Ac$_2$MnO$_4$ (P4$_2$/ncm)
functional: ML-r2SCAN+U
hole eff. mass: 2.49 mₑ